1. Ca3P2O8 (space group C2/m): ML-HSE06 (remark: without LO-TO splitting) highest zone-center phonon 1106 cm-1
2. a-(SiO2)0.53(HfO2)0.47: ML-r2SCAN (remark: a learned potential made the glass) static dielectric constant 8.6
3. Fe7Ga3BeC (space group Pm): ML-PBEsol resistivity at 300 K 77 μΩ cm
4. Ti15GaO32 (space group C2): ML-HSE06 predicted band gap 0.17 eV